{"compound": "Li₄Zr₂Si₃W₃N₁₂", "space_group": "C2/m", "method": "ML-HSE", "predicted band-gap energy [eV]": 1.0}